Machine-learning estimates, not calculations

4H-silicon carbide, Sc$_{Si}$–As$_{C}$ complex
functional: ML-hybrid DFT (HSE06)
binding energy (positive if they attract) (As_C(+1) + Sc_Si(0) → As_C–Sc_Si(+1)): 0.46 eV

monoclinic HfO2 (P21/c), Be on Hf's site next to Ta on Hf's site
functional: ML-predicted hybrid DFT (HSE06)
remark: shallow levels aren't counted
transition level above valence band (+2/+1): 0.51 eV

zinc-blende GaAs (F-43m), P on As's site next to Te on As's site
functional: ML-hybrid DFT (HSE06)
binding energy (positive if they attract) (between neutral defects): 0.01 eV

Si (silicon), K$_{i}$–P$_{Si}$ complex
functional: surrogate hybrid DFT (HSE06)
binding energy (positive if they attract) (P_Si(+1) + K_i(+1) → P_Si–K_i(+2)): -0.44 eV

beta-gallium oxide, Sc$_{Ga}$–Sc$_{Ga}$ complex
functional: estimated hybrid DFT (HSE06)
binding energy (positive if they attract) (between neutral defects): 0.06 eV

monoclinic ZrO2 (P21/c), Si on Zr's site next to interstitial vanadium (V, which isn't a vacancy)
functional: ML-hybrid DFT (HSE06)
binding energy (positive if they attract) (Si_Zr(0) + vanadium_i(+2) → Si_Zr–vanadium_i(+2)): 1.1 eV

wurtzite ZnO (P63mc), vacancy of O next to interstitial Zn
functional: ML-estimated hybrid DFT (HSE06)
binding energy (positive if they attract) (between neutral defects): 0.85 eV

AlN (aluminum nitride), O$_{N}$–Cl$_{N}$ complex
functional: ML-hybrid DFT (HSE06)
binding energy (positive if they attract) (Fermi level at the valence band's top): -0.94 eV

alpha-quartz silica, Sb$_{Si}$–N$_{O}$ complex
functional: ML-estimated hybrid DFT (HSE06)
binding energy (positive if they attract) (N_O(-1) + Sb_Si(+1) → N_O–Sb_Si(0)): 2.6 eV

theta-Al2O3 (C2/m), As on O's site next to Ca on Al's site
functional: ML-estimated hybrid DFT (HSE06)
remark: shallow levels aren't counted
transition level above valence band (0/-1): 3.22 eV

ordered Hf$_{0.5}$Zr$_{0.5}$O$_{2}$ (Pc), Mn$_{i}$–Y$_{Hf}$ complex, an ordered alloy
functional: ML-hybrid DFT (HSE06)
binding energy (positive if they attract) (Y_Hf(-1) + Mn_i(+4) → Y_Hf–Mn_i(+3)): 0.88 eV

GaN (gallium nitride), Na$_{Ga}$–Hf$_{Ga}$ complex
functional: ML-hybrid DFT (HSE06)
binding energy (positive if they attract) (between neutral defects): 3.32 eV

fluorite ceria, Te$_{O}$–Be$_{Ce}$ complex
functional: ML-predicted hybrid DFT (HSE06)
remark: shallow levels aren't counted
transition level below conduction band (+2/0): 1.76 eV

hexagonal lanthanum oxide (P-3m1), C$_{i}$–Fe$_{La}$ complex
functional: estimated hybrid DFT (HSE06)
binding energy (positive if they attract) (Fe_La(-1) + C_i(-2) → Fe_La–C_i(-3)): 1.11 eV

MgO (magnesium oxide), Li$_{Mg}$–Ge$_{Mg}$ complex
functional: ML-estimated hybrid DFT (HSE06)
binding energy (positive if they attract) (Fermi level at the conduction band's bottom): -0.67 eV

HfSiO4 (I41/amd), Cu on Hf's site next to In on Si's site
functional: ML-estimated hybrid DFT (HSE06)
binding energy (positive if they attract) (Cu_Hf(-3) + In_Si(-1) → Cu_Hf–In_Si(-4)): -0.64 eV